Approximate values from a learned model for materials that may not exist (not first-principles results):

| compound | space group | system | theory | remark | result |
|---|---|---|---|---|---|
| Bi2Mg2Ca | P2_1, monoclinic | - | ML-HSE06 | - | optical permittivity ε_opt 11.3 |
| Pm-3m PrB6(111) on R-3m PtCoO2(0001), fit 2 | - | - | ML-r²SCAN+rVV10 | this method failed a lab check | ideal work of separation 5.37 J/m^2 |
| BaCa13SiHg2Pd3 | P-62m | (20-21) surface | ML-r²SCAN | - | WF 2.75 eV |
| CuNi12Sb3 | P4/mmm, tetragonal | - | ML-r²SCAN | - | plasma energy 2.19 eV |
| W3Si–amorphous ZrO2 interface, interfacial oxygen 7 nm⁻² | - | - | ML-r²SCAN | a learned potential made the glass | work of adhesion Wad for rigid separation 2.75 J/m^2 |
| Zn2SnSe4 | I-4 | Zn and Sn on each other's sites, charge: 0 | ML-r²SCAN+rVV10 | - | defect formation energy E_form of a closely spaced antisite pair 1.21 eV |
| TaCoZn | Cmcm | - | ML-r²SCAN | - | predicted energy gap 0.00 eV |
| C9H21AuBr5P | Cc, monoclinic | - | ML-r²SCAN+rVV10 | - | hole effective mass mp* 7.7 m_0 |
| GaLiS2 | I-42d, tetragonal | at 300 kelvin | ML-r²SCAN | - | lattice thermal conductivity κ_pure of isotopically pure material 15.0 W/m-K |
| CuAl4O8H3 | R-3m | - | ML-HSE06 | - | predicted energy gap 4.29 eV |
| Cr2MgO7 | I4_1/a, tetragonal | - | ML-r²SCAN+U | - | K0 30.3 GPa |
| Sc4AsSeS2 | P2/m, monoclinic | - | ML-r²SCAN+rVV10 | - | shear modulus μ 62 GPa |
| Ti3NiS6 | R3m, rhombohedral | - | ML-r²SCAN | - | electron-phonon resistivity at 300 K 105 micro-ohm cm |
| Cu4MgLa2Si3 | P-4m2, tetragonal | - | ML-r²SCAN | - | ΔEf -0.49 eV per atom |
| antifluorite Li2O | - | H interstitial | ML-HSE06 | further charges may be stable | trap level Et − Ev (1+/0) 4.21 eV |
| CdH2P2O7 | Cm, monoclinic | Cd vacancy, growth conditions most conducive to defect formation | ML-r²SCAN+rVV10 with HSE06 band edges | further charges may be stable | defect formation energy at mid-gap 1.62 eV |